Estimated by a model fitted to DFT

[ML-estimated HSE06] corundum (Al2O3), Ta_Al substitutional defect adjacent to one H atom in an interstitial position: binding energy with the Fermi level at the valence band's top = -0.72 eV
[surrogate HSE06] crystalline InGaZnO4, with Ga and Zn ordered in rows, Li on In's site next to Zr on In's site: complex binding energy, Li_In(-2) + Zr_In(+1) → Li_In–Zr_In(-1) = 0.92 eV
[estimated HSE06] 4H-SiC (P63mc), Lu at a site normally held by Si in the first coordination shell of the Sc_C substitutional defect: binding energy (positive if they attract) (Lu_Si(-1) + Sc_C(0) → Lu_Si–Sc_C(-1)) = 0.91 eV
[surrogate HSE06] diamond-cubic Ge (Fd-3m), F at an interstitial site and N occupying one Ge site on neighbouring sites: binding energy when E_F lies at the valence band's top = 0.89 eV